# Output of a DFT surrogate for real and hypothetical materials

Calculations on Pt2SrTe3 (space group No. 166) with ML-r2SCAN+rVV10 yield a shear modulus G of 19.1 GPa.
With ML-r2SCAN+rVV10, we obtain for Hf2Nd6O21Zr4 (space group No. 227) a shear modulus G of 95 GPa.
With ML-DFT (r2SCAN), we obtain for O4TeTi (space group No. 46) a shear modulus G of 45.0 GPa.
Calculations on BaMoS4 (space group Pm-3m) with ML-r2SCAN+D4 yield a shear modulus G of 11.4 GPa.